Values estimated by a neural network for real and hypothetical materials (not calculations).

C<sub>12</sub>H<sub>8</sub>CdN<sub>2</sub>O<sub>3</sub>S<sub>2</sub> [P-1] by ML-r2SCAN+rVV10 -> bulk elastic modulus 17.3 GPa
Y<sub>12</sub>Cu<sub>6</sub>In [Im-3] by ML-r²SCAN -> bulk elastic modulus 55 GPa
Mg<sub>2</sub>PZn [Pmmm] by ML-r²SCAN -> bulk elastic modulus 61 GPa
La2AgAl7 [P-4m2] by ML-GGA-PBEsol -> bulk elastic modulus 75 GPa
Sc<sub>2</sub>TiSnO<sub>6</sub> [R-3] by ML-r2SCAN+rVV10 -> bulk elastic modulus 105 GPa
Sr<sub>3</sub>Ag<sub>7</sub>Al<sub>2</sub> [R-3m] by ML-r²SCAN -> bulk elastic modulus 58 GPa
V<sub>14</sub>SiTe<sub>7</sub>SeS<sub>15</sub> [P2<sub>1</sub>] by ML-r2SCAN+rVV10 -> bulk elastic modulus 46.2 GPa
La2Ga17Cu3Ni [I-43m] by ML-r²SCAN -> bulk elastic modulus 84 GPa
Sc3Ir2Zn [P4/mmm] by ML-r²SCAN -> bulk elastic modulus 134 GPa
Na<sub>4</sub>CsO [P3m1] by ML-r²SCAN -> bulk elastic modulus 9.1 GPa
Si<sub>8</sub>H<sub>10</sub>O<sub>5</sub> [P2<sub>1</sub>] by ML-r2SCAN+rVV10 -> bulk elastic modulus 14.1 GPa
Co<sub>3</sub>Ni<sub>13</sub> [Amm2] by ML-r²SCAN -> bulk elastic modulus 221 GPa
CsHf<sub>2</sub>Ti<sub>3</sub>S<sub>8</sub> [Cmm2] by ML-r²SCAN -> bulk elastic modulus 46.8 GPa
ErNiAl [P-62m] by ML-r²SCAN -> bulk elastic modulus 104 GPa
Cu<sub>2</sub>ZnZrS<sub>4</sub> [I-42m] by ML-r²SCAN -> bulk elastic modulus 77 GPa
Cs4TlVMo2O12 [P-1] by ML-r²SCAN -> bulk elastic modulus 22.3 GPa
Sc<sub>3</sub>Cr<sub>2</sub>Al [P4/mmm] by ML-r²SCAN -> bulk elastic modulus 72 GPa
CsP<sub>5</sub>S<sub>8</sub> [P-4m2] by ML-r²SCAN -> bulk elastic modulus 11.3 GPa
Pb<sub>7</sub>GeO<sub>16</sub> [Fdd2] by ML-r²SCAN -> bulk elastic modulus 128 GPa
Ba<sub>3</sub>Sr<sub>3</sub>PdPtSe<sub>6</sub>S<sub>2</sub> [R3m] by ML-r2SCAN+rVV10 -> bulk elastic modulus 50.3 GPa
CrCo5Ir6 [Immm] by ML-r²SCAN -> bulk elastic modulus 253 GPa
Co<sub>3</sub>Ru<sub>2</sub>PtIn<sub>3</sub> [P-62m] by ML-r²SCAN -> bulk elastic modulus 159 GPa
CaMgTe<sub>2</sub> [Fd-3m] by ML-r2SCAN+rVV10 -> bulk elastic modulus 44.7 GPa
LiBa<sub>4</sub>U<sub>3</sub>O<sub>12</sub> [Im-3m] by ML-r2SCAN+U -> bulk elastic modulus 107 GPa
Hf<sub>2</sub>N<sub>2</sub>S [P6<sub>3</sub>/mmc] by ML-r²SCAN -> bulk elastic modulus 180 GPa
Cs<sub>4</sub>CaSe<sub>3</sub> [P4<sub>2</sub>/mnm] by ML-r2SCAN+rVV10 -> bulk elastic modulus 16.0 GPa
La<sub>9</sub>Y<sub>6</sub>Ge<sub>5</sub>B<sub>10</sub>Rh<sub>45</sub> [Cm] by ML-r²SCAN -> bulk elastic modulus 174 GPa
ordered Sr<sub>4</sub>Ge<sub>2.5</sub>Si<sub>0.5</sub> [I-4] by ML-r²SCAN -> bulk elastic modulus 34.0 GPa
Te<sub>2</sub>NiCu<sub>3</sub> [P2<sub>1</sub>/m] by ML-GGA-PBEsol -> bulk elastic modulus 59 GPa
MnSbS<sub>2</sub>Br [C2/m] by ML-r2SCAN+rVV10 -> bulk elastic modulus 43.1 GPa
RaMgFeAsN [Ibam] by ML-r2SCAN+rVV10 -> bulk elastic modulus 67 GPa
Zn3HgSe4 [Pmn21] by ML-r2SCAN+rVV10 -> bulk elastic modulus 63 GPa